Predictions of a model fitted to DFT.

ML-r²SCAN+rVV10 with HSE06 band edges gives a film of hexagonal MgTe(10-10) on tetragonal NiF2(100) a valence offset (film less substrate) of 2.89 eV.

ML-r²SCAN+rVV10 predicts that RbTl2AgSe2O8 [I4/mmm, No. 139] has a hole mass of 2.99 m_e.

ML-r²SCAN+U and HSE06 gives ErMoO4 [Cmcm, No. 63] an electronic permittivity of 4.02.

ML-DFT (r2SCAN) predicts that BaAu3In2 [Cmcm, No. 63] has a formation energy of -0.57 eV/atom.

an ML model of the study of adsorption in HSE06+D4 (starting from r²SCAN's structures) gives a (101)-oriented surface of HfNi4B4 [P4_2/nmc, No. 137] an adsorption energy of O by HSE06+D4 of -1.66 eV.

ML-DFT (r2SCAN) predicts that the (01-15) surface of Hf3CdB4 [R-3m] has a work function of 3.92 eV.

ML-DFT (r2SCAN) gives Hf2MoAl3 [R-3m] a predicted band gap of 0.00 eV.

ML-r²SCAN with HSE06 band edges predicts that a substitutional K impurity at the Ba site (KBa) in BaMo4O8(PO4)2 [I-42m, No. 121] (optimal growth conditions for forming the defect) (remark: further charges may be stable) has a formation energy with Fermi level in mid gap of 0.30 eV.

ML-r²SCAN+rVV10 predicts that amorphous (Al2O3)0.835(GeO2)0.165 (remark: a learned potential made the glass) has a formation energy of -3.06 eV/atom.

ML-r²SCAN+rVV10 predicts that the Cl_O + O_Cl antisite pair in Pb4(CO3)Cl6·H2O [P2_1/m, No. 11] (charge: 0) has an energy to exchange two nearby atoms of 2.47 eV.

ML-DFT (r2SCAN) predicts that the (100) surface of HfV5Mo6 [Immm] has a surface energy of 2.68 J/m2.

ML-DFT-PBEsol predicts that the (11-22) surface of Zr5AlSn3 [P63/mcm] has a surface energy of 1.73 J/m2.

ML-r²SCAN+rVV10 gives a face-centered cubic Au(100)/rhombohedral CuScO2(01-12) junction (remark: this method failed a lab check) a work of separation of 1.04 J/m².

ML-DFT (r2SCAN) predicts that Co and Pd on each other's sites in PdCoP [Pnma] (charge: 0) has an energy to exchange two nearby atoms of 1.15 eV.

ML-DFT (r2SCAN) predicts that a VP4/CdS(0001) Schottky contact has an interface energy of 0.92 J/m².

ML-DFT (r2SCAN) predicts that W2PtRuSn2 [I-42d] has a hole mass of 0.92 m_e.